Machine-learning estimates, not calculations

## W-ended CuAl2-type W₂B(001) covered by Ru(0001)
ML-predicted r2SCAN+rVV10 results
remark: this method has passed no lab check, and failed one on pairs that react
work of separation: 6.23 J/m²

## P63/mmc MnSb(10-10) on Pm-3m VTc(111)
ML-predicted r2SCAN+rVV10 results
work of separation: 3.16 J/m²